{"formula": "Mn2CoNiF12", "sg": "P4/nmm", "xc": "ML-r2SCAN+U and HSE06", "highest infrared intensity among the vibrational modes [km/mol]": 2288}
{"formula": "HfZrCo3SnO8", "sg": "Cm", "xc": "ML-r2SCAN+rVV10 and r2SCAN", "highest infrared intensity among the vibrational modes [km/mol]": 1712}
{"formula": "Ca2CoNb2O8", "sg": "C2/c", "xc": "ML-r2SCAN+U and HSE06", "highest infrared intensity among the vibrational modes [km/mol]": 1752}
{"formula": "Mg3P2O8", "sg": "Cmce", "xc": "ML-r2SCAN", "highest infrared intensity among the vibrational modes [km/mol]": 1485}